Learned estimates of DFT results for possibly hypothetical materials (not simulated directly)

[ML-DFT-r2SCAN] YIrPd14 [P4/mmm]: imaginary dielectric function ε2 (interband only) at 2 eV = 19.1
[ML-DFT-r2SCAN] Y4Ir3Ga [Pmm2]: imaginary dielectric function ε2 (interband only) at 2 eV = 22.9
[ML-DFT-r2SCAN] La2TiAl2 [C2/m]: imaginary dielectric function ε2 (interband only) at 2 eV = 22.9
[ML-DFT-r2SCAN] PrTh2In3Ge3 [Cm]: imaginary dielectric function ε2 (interband only) at 2 eV = 23.7
[ML-r2SCAN+rVV10] MgSn2Sb2 [C2/m]: imaginary dielectric function ε2 (interband only) at 2 eV = 32.8
[ML-DFT-r2SCAN] NiAgAu4 [P4/mmm]: imaginary dielectric function ε2 (interband only) at 2 eV = 12.9
[ML-DFT-r2SCAN] Y4AgCBi [P1]: imaginary dielectric function ε2 (interband only) at 2 eV = 11.9
[ML-DFT-r2SCAN] LaCoSn2 [R-3m]: imaginary dielectric function ε2 (interband only) at 2 eV = 15.8